Surrogate-model predictions

{"formula": "film of Fe2B(001) [I4/mcm] on TaGe2(10-10) [P6222]", "xc": "ML-r2SCAN+rVV10", "work of separation [J/m^2]": 3.6}
{"formula": "film of PdHg(101) [P4/mmm] on VN(100) [Fm-3m]", "xc": "ML-r2SCAN+rVV10", "work of separation [J/m^2]": 1.5}
{"formula": "NiAl(110) deposited on YPO4(100)", "xc": "ML-r2SCAN+rVV10", "remark": "this method failed a lab check: a work of adhesion's change between two substrates", "work of separation [J/m^2]": 0.7}
{"formula": "film of CoGe(100) [C2/m] on NaNO3(10-11) [R-3c]", "xc": "ML-r2SCAN+rVV10", "remark": "this method failed a lab check: work of separation", "work of separation [J/m^2]": 0.4}
{"formula": "film of CsPbBr3(010) [Pnma] on Cu2CdSnTe4(101) [I-42m]", "xc": "ML-r2SCAN+rVV10", "work of separation [J/m^2]": 0.4}
{"formula": "Pt(001) deposited on NbN(001)", "xc": "ML-r2SCAN+rVV10", "remark": "this method has passed no lab check, and failed one on pairs that react", "work of separation [J/m^2]": 3.7}
{"formula": "film of TiTc(100) [Pm-3m] on ZnS(110) [F-43m]", "xc": "ML-r2SCAN+rVV10", "remark": "this method failed a lab check: work of separation", "work of separation [J/m^2]": 2.3}
{"formula": "film of ScB12(111) [Fm-3m] on MnPS3(001) [C2/m]", "xc": "ML-r2SCAN+rVV10", "remark": "this method failed a lab check: work of separation", "work of separation [J/m^2]": 1}
{"formula": "film of Pd2B(101) [Pnnm] on SrPd5(10-10) [P6/mmm]", "xc": "ML-r2SCAN+rVV10", "work of separation [J/m^2]": 3.6}
{"formula": "film of Cu(111) [Fm-3m] on LaMg2(111) [Fd-3m]", "xc": "ML-r2SCAN+rVV10", "work of separation [J/m^2]": 2.5}
{"formula": "film of Pd3Te2(010) [Cmcm] on Gd2BiO2(001) [I4/mmm]", "xc": "ML-r2SCAN+rVV10", "work of separation [J/m^2]": 2.7}
{"formula": "Pt(001) deposited on MoC(10−11)", "xc": "ML-r2SCAN+rVV10", "remark": "this method has passed no lab check, and failed one on pairs that react", "work of separation [J/m^2]": 4.9}
{"formula": "film of TaO2(100) [P42/mnm] on Co2AlSi2(01-11) [P-3m1]", "xc": "ML-r2SCAN+rVV10", "work of separation [J/m^2]": 1.3}
{"formula": "film of Cu2SnTe3(010) [Imm2] on K2UO4(001) [I4/mmm]", "xc": "ML-r2SCAN+rVV10", "remark": "this method failed a lab check: work of separation", "work of separation [J/m^2]": 0.3}
{"formula": "film of PtSb(10-10) [P63/mmc] on AlP(100) [F-43m]", "xc": "ML-r2SCAN+rVV10", "remark": "this method failed a lab check: work of separation", "work of separation [J/m^2]": 1.5}
{"formula": "film of GdVO4(100) [I41/amd] on Rb2PtCl6(111) [Fm-3m]", "xc": "ML-r2SCAN+rVV10", "work of separation [J/m^2]": 0.5}
{"formula": "film of LaB6(111) [Pm-3m] on LaBO3(011) [Pnma]", "xc": "ML-r2SCAN+rVV10", "remark": "this method failed a lab check: work of separation", "work of separation [J/m^2]": 1}
{"formula": "film of CuTe(001) [Pmmn] on LaCu2(10-11) [P6/mmm]", "xc": "ML-r2SCAN+rVV10", "work of separation [J/m^2]": 1.5}
{"formula": "film of Co2MnAl(111) [Fm-3m] on NiAl(110) [Pm-3m]", "xc": "ML-r2SCAN+rVV10", "work of separation [J/m^2]": 3.7}
{"formula": "film of NbIr(101) [P4/mmm] on Sr3SnO(110) [Pm-3m]", "xc": "ML-r2SCAN+rVV10", "work of separation [J/m^2]": 1.4}
{"formula": "film of Co(0001) [P63/mmc] on PbS(100) [Fm-3m]", "xc": "ML-r2SCAN+rVV10", "remark": "this method failed a lab check: work of separation", "work of separation [J/m^2]": 1.9}
{"formula": "Pm-3m HfIr3(111) on P-62m Pd2Ge(11-21)", "xc": "ML-r2SCAN+rVV10", "work of separation [J/m^2]": 3.9}
{"formula": "CuPd(110) deposited on LiCl(110)", "xc": "ML-r2SCAN+rVV10", "remark": "this method failed a lab check: a work of adhesion's change between two substrates", "work of separation [J/m^2]": 0.7}
{"formula": "P63/mmc Lu(10-10) on P42/n Ag4SiO4(111)", "xc": "ML-r2SCAN+rVV10", "remark": "this method failed a lab check: work of separation", "work of separation [J/m^2]": 4.3}